* AuAlWO6 (Pmma): ML-r2SCAN and HSE06 high-frequency dielectric constant 4.71
* Ba6Sc2Ga4O15 (Cc): ML-r2SCAN meta-GGA high-frequency dielectric constant 3.84